# Estimates from a network trained on simulations for known or invented materials (not simulated directly)

With ML-r2SCAN, we obtain for a CaIr₄Si₃(112) slab (space group No. 123) a surface formation energy of 1.82 J/m².